Properties predicted by machine learning for real and hypothetical materials

cubic GaPd3Sr2 (I-43m) / ML-r2SCAN meta-GGA / Fermi-level density of states: 0.483 per eV per atom
orthorhombic neptunium monosulfide (Pnma) / ML-r2SCAN meta-GGA / ω_p,min: 2.02 eV
interface of AlGaP (12.5% Al) with In0.125Al0.125Ga0.75P, (110) orientation, at the in-plane lattice constant of Al0.625Ga0.375P / ML-HSE06 with spin–orbit coupling / estimated band gap of Al0.125Ga0.875P: 2.28 eV
Ba3Cd2Fe2O5S2 (I4/mmm) / ML-r2SCAN shifted to the HSE06 gap / photovoltaic efficiency limit of a 0.5 μm film from direct optical transitions: 6.4 %